All results below come from a machine-learned surrogate that estimates what the named method would give; none is a calculation or measurement. Some random noise has been added.

Note that the surrogate HSE06 pairing energy (isolated neutral defects minus neutral pair, positive if bound) for a defect pair in silicon with La on the Si sublattice next to C at an interstitial site is about 1.69 eV.
Note that the surrogate HSE06 interstitial trapping energy (energy before capture minus energy after, neutral charge states throughout) for Zn at an interstitial site attached to a vacant site bordered by four Be in substitutional positions in germanium is 2.53 eV.
Turning to LaAlO3 with an extra Mn atom between lattice sites sitting right next to substitutional Br on the O site, the surrogate HSE06 neutral complex binding energy amounts to about 0.1 eV.
For one Cr atom in an interstitial position at the junction of NbAl3 and Si(111) (remark: an idealized interface), the interface segregation energy (lowest-energy interface site minus semiconductor bulk site) expected from surrogate r2SCAN is -2.3 eV.
Surrogate r2SCAN | an extra Pt atom between lattice sites at the interface between amorphous HfSiO4 and Si(001) (remark: an idealized interface; a learned potential made the glass) | segregation energy (negative when the best interface site is more stable than a site inside the semiconductor) | -0.66 eV
The surrogate r2SCAN prediction for the interfacial segregation energy (energy at the preferred interface site, taking the semiconductor interior as zero) of an extra Mn atom between lattice sites at the boundary between Si(110) and a film of Pd2Ga (remark: an idealized interface) is about -2.11 eV.
